ML estimates for materials that may not exist (not calculations).

Formula & Space group & Theory & Remark & Result \\
\hline
orthorhombic Al$_{15}$PN$_{16}$ & Cmc2$_{1}$, No. 36 & ML-HSE06+D3 & - & predicted band gap 2.47 eV \\
tetragonal Hf$_{3}$Si$_{2}$ (110) contact to orthorhombic BaPdS$_{2}$ (110) & - & ML-r2SCAN+rVV10 with HSE06 band edges & this method failed a lab check & electron Schottky barrier -0.01 eV \\
tetragonal CuAu (110) contact to hexagonal AlN (10$\bar{1}$0) & - & ML-r2SCAN+rVV10 with HSE06 band edges & this method failed a lab check & electron Schottky barrier 3.24 eV \\
Al$_{0.8125}$Ga$_{0.1875}$As$_{0.8125}$Sb$_{0.1875}$/In$_{0.125}$Al$_{0.0625}$Ga$_{0.8125}$As heterojunction, strained to In$_{0.375}$Al$_{0.625}$As (001) & - & ML-HSE06+SOC & this method failed a lab check & band offset CBM(In$_{0.125}$Al$_{0.0625}$Ga$_{0.8125}$As) − CBM(Al$_{0.8125}$Ga$_{0.1875}$As$_{0.8125}$Sb$_{0.1875}$) -0.52 eV \\